# Estimates from a network trained on simulations for known or invented materials

## SrSc2FeSi2Rh2 (space group Pmmm)
ML-r²SCAN results
bulk modulus B0: 90 GPa

## WNiPd (space group P-62m), (10-10) surface
ML-r²SCAN results
specific surface energy: 2.48 J/m²

## TiMgNaBa4As5 (space group R3, #146)
ML-r²SCAN results
r2SCAN high-frequency relative permittivity: 8.6

## Sc2Zr4C3S3 (space group C2/c)
ML-r²SCAN results
r2SCAN plasma frequency: 3.26 eV